Surrogate-model predictions

When Ag on Sr's site next to Fe on Ti's site in tetragonal SrTiO3 (I4/mcm) is calculated with surrogate DFT-HSE06 (remark: shallow levels aren't counted), the transition level ε(1+/0) measured from the VBM is 0.72 eV.